Estimates for ideal, clean interfaces

With estimated r2SCAN+rVV10, we obtain for monoclinic MoO2(100) deposited on PrB6(111) a W_sep of 1.85 J/m2.
Calculations on NiB(111) deposited on LaTe(100) with estimated r2SCAN+rVV10 yield a W_sep of 1.84 J/m2.
With estimated r2SCAN+rVV10, we obtain for Sr(111) on W5Si3(101) (W5Si3 type) (remark: this method has passed no lab check, and failed one on pairs that react) a W_sep of 2.28 J/m2.
Calculations on Fm-3m Pb(100) on Pm-3m Ti3AlN(100) with estimated r2SCAN+rVV10 yield a W_sep of 1.64 J/m2.
Calculations on TiB2(0001) deposited on SrO2(001) with estimated r2SCAN+rVV10 (remark: this method failed a lab check: work of separation) yield a W_sep of 7.88 J/m2.
With estimated r2SCAN+rVV10, we obtain for Ac(111) deposited on ErMg(111) a W_sep of 1.77 J/m2.
Calculations on Y(0001) on Li3PO4(010) (lithiophosphate type) with estimated r2SCAN+rVV10 (remark: this method failed a lab check: a work of adhesion's change between two substrates) yield a W_sep of 0.78 J/m2.
With estimated r2SCAN+rVV10, we obtain for Fm-3m Cu(100) on P63mc AlN(10-10) (remark: this method failed a lab check: work of separation) a W_sep of 2.17 J/m2.
Calculations on Cmcm YSi(001) on P63/mmc WS2(0001) with estimated r2SCAN+rVV10 (remark: this method failed a lab check: work of separation) yield a W_sep of 0.83 J/m2.
With estimated r2SCAN+rVV10, we obtain for CoAsS(010) deposited on LaSF(001) a W_sep of 1.4 J/m2.
Calculations on ScTe(10-10) deposited on BaCu2S2(101) with estimated r2SCAN+rVV10 (remark: this method failed a lab check: work of separation) yield a W_sep of 1.09 J/m2.
With estimated r2SCAN+rVV10, we obtain for PdGe(011) deposited on TaVO5(100) (remark: this method failed a lab check: work of separation) a W_sep of 0.58 J/m2.
With estimated r2SCAN+rVV10, we obtain for LiNbO3(11-20) deposited on PrBr3(11-20) a W_sep of 0.43 J/m2.
Calculations on TeO2(100) deposited on AgScSe2(10-12) with estimated r2SCAN+rVV10 yield a W_sep of 0.65 J/m2.
With estimated r2SCAN+rVV10, we obtain for Ta3B2(100) deposited on PtGe(101) a W_sep of 3.68 J/m2.
With estimated r2SCAN+rVV10, we obtain for Sr2Ru3O10(100) deposited on CuAu(101) a W_sep of 1.12 J/m2.
Calculations on Pm-3m TmAu(110) on R-3c AlF3(10-14) with estimated r2SCAN+rVV10 (remark: this method failed a lab check: work of separation) yield a W_sep of 1.45 J/m2.
Calculations on I4/mmm Pt2Si(112) on P4/mmm TiAlN2(001) [rock salt (100)] with estimated r2SCAN+rVV10 yield a W_sep of 2.54 J/m2.
Calculations on Ru4Si3(001) deposited on Ag3Sn(100) with estimated r2SCAN+rVV10 yield a W_sep of 2.43 J/m2.
Calculations on Pm-3m ErMg(100) on P-3m1 Sm2O2Se(01-11) with estimated r2SCAN+rVV10 (remark: this method failed a lab check: work of separation) yield a W_sep of 2.49 J/m2.
With estimated r2SCAN+rVV10, we obtain for Rb2SnCl6(100) deposited on SrZrN2(10-14) a W_sep of 0.37 J/m2.
Calculations on hexagonal Co(10-11) deposited on IrO2(101) with estimated r2SCAN+rVV10 yield a W_sep of 3.44 J/m2.
With estimated r2SCAN+rVV10, we obtain for ThSe(100) deposited on monoclinic MoO2(010) a W_sep of 2.33 J/m2.
With estimated r2SCAN+rVV10, we obtain for Mo3Te4(10-11) deposited on Nb3Pt(100) a W_sep of 2.55 J/m2.